Machine-learning estimates, not calculations

{"compound": "monoclinic HfO₂", "space_group": "P2₁/c", "system": "(Hᵢ–Ti_Hf) defect complex", "method": "ML-predicted HSE06", "remark": "shallow levels aren't counted", "(0/-2) thermodynamic transition level above the valence band edge [eV]": 4.39}